Rough figures, taken from calculations and perturbed at random

We ran approximate HSE06 on the nearest-neighbour pair of one Ti atom in place of a host Al atom and Zn substituting for Al in wurtzite AlN and found that its binding energy for all-neutral constituents is 3.97 eV.
We ran approximate HSE06 on one Ga atom in place of a host Zn atom and a single Ag atom replacing Zn on neighbouring sites in wurtzite ZnO in P63mc and found that its pair binding energy (Ag_Zn(0) + Ga_Zn(+1) → Ag_Zn–Ga_Zn(+1)) is 0.52 eV.
We ran approximate HSE06 on a complex of the Y_La substitutional defect and N substituting for O at nearest-neighbour separation in hexagonal La2O3 and found that its binding energy of the complex formed via N_O(-1) + Y_La(0) → N_O–Y_La(-1) is -0.16 eV.
When oxygen substituting for fluorine paired with yttrium substituting for calcium in fluorite CaF2 is calculated with approximate HSE06 (remark: the host may rearrange around O_F–Y_Ca(-2)), the transition level for 0/-2 relative to the VBM is 9.17 eV.
When a complex of substitutional Si on the In site and a single Ga atom replacing In at nearest-neighbour separation in bixbyite In2O3 in Ia-3 is calculated with approximate HSE06, the transition level above valence band (+2/+1) is 1.03 eV.
We ran approximate HSE06 on F on the O sublattice paired with the H interstitial at nearest-neighbour distance in quartz-type GeO2 and found that its neutral binding energy is 2.66 eV.
When Al occupying one Si site with N occupying one O site as its nearest neighbour in Si2N2O in Cmc21 is calculated with approximate HSE06, the binding energy evaluated at the valence band's top is 0 eV.
We ran approximate r2SCAN on the 0 state of the interstitial Cr atom in SiC (4H) (remark: At the highest saddle the closed shell isn't the lowest electronic state; If the spin changes on the way, to 2 unpaired electrons, the barrier in r2SCAN in the smaller cell could be as low as 3.01 eV; If the spin changes on the way, to 4 unpaired electrons, the barrier in r2SCAN could be as low as 2.60 eV; If the spin changes on the way, to 4 unpaired electrons, the barrier in HSE06 could be as low as 2.50 eV) and found that its long-range migration barrier (within the (0 0 1) plane) is 3.69 eV.
When Hf on Si's site in β-Si3N4 in P63/m is calculated with approximate HSE06 (remark: some electrons of Hf_Si(-2) may be the host's own), the transition level above valence band (-1/-2) is 4.92 eV.
When Sc substituting for Hf immediately neighbouring an extra Li atom between lattice sites in monoclinic HfO2 is calculated with approximate HSE06, the binding energy, neutral complex from neutral partners is 5.45 eV.
When an empty O lattice site directly beside one N atom in place of a host O atom in InGaZnO4 in P2/m (an ordered alloy) is calculated with approximate HSE06 (remark: the host may rearrange around N_O–v_O(+7); N_O–v_O(+7) may not be converged; N_O(+5) may not be converged), the defect-pair binding energy for N_O(+5) + v_O(+2) → N_O–v_O(+7) is -1.87 eV.
When Mg on Si's site next to interstitial K in quartz (SiO2) in P3221 is calculated with approximate HSE06 (remark: the host may rearrange around Mg_Si–K_i(+1); Mg_Si–K_i(+1) may not be converged), the transition level above valence band (+1/0) is 2.37 eV.
When a H_i interstitial beside P in place of one Si atom in zircon (ZrSiO4) is calculated with approximate HSE06, the stabilization energy of the pair in P_Si(+1) + H_i(+1) → P_Si–H_i(+2) is -0.96 eV.
We ran approximate r2SCAN on mobile interstitial Ga [+1] in ZrO2 in P21/c (monoclinic) and found that its migration barrier (along [1 0 1]) is 2.59 eV.
We ran approximate HSE06 on La on Al's site in sapphire (Al2O3) and found that its +2/+1 thermodynamic level (from VBM) is 0.02 eV.
We ran approximate HSE06 on a boron vacancy in zinc-blende BAs and found that its transition level for -2/-3 relative to the VBM is 1.68 eV.
We ran approximate HSE06 on the nearest-neighbour configuration of the Zn_Si substitutional defect and B substituting for Si in diamond cubic Si in Fd-3m and found that its pair binding energy at total charge 0 is 0.76 eV.
When a nearest-neighbor pair of Ti replacing a Ga atom and Si replacing a Ga atom in β-Ga2O3 is calculated with approximate HSE06, the binding energy at E_F = mid-gap is -0.25 eV.
When a single N atom replacing O as a nearest neighbour of B substituting for Si in hafnon, HfSiO4 is calculated with approximate HSE06 (remark: B_Si–N_O(+1) has rearranged away from the named sites), the thermodynamic +1/-1 level above the valence band is 2.97 eV.
We ran approximate HSE06 on O at an interstitial site directly beside the Sb-on-Ge substitution in diamond-cubic Ge and found that its binding energy (positive if they attract) (Sb_Ge(+1) + O_i(0) → Sb_Ge–O_i(+1)) is 0.11 eV.
When C on the O sublattice directly beside substitutional Ga on the Hf site in HfZrO4 in Pc (an ordered alloy) is calculated with approximate HSE06 (remark: the host may rearrange around C_O(+4)), the binding energy associated with C_O(+4) + Ga_Hf(-1) → C_O–Ga_Hf(+3) is 2.94 eV.
When the Zn_Ga substitutional defect next to a single H interstitial in In0.5Ga0.5As, with In and Ga in alternate (001) planes (the real alloy is mostly random) is calculated with approximate HSE06, the neutral binding energy is 1.16 eV.
We ran approximate HSE06 on the F_O-V_La complex in rhombohedral LaAlO3 and found that its neutral complex dissociation energy is 5.09 eV.
When the 1NN complex of Li substituting for Ga with Li substituting for Ga in hexagonal GaN is calculated with approximate HSE06 (remark: Li_Ga–Li_Ga(-4) may not be converged), the ε(-3/-4) above the valence band maximum is 2.64 eV.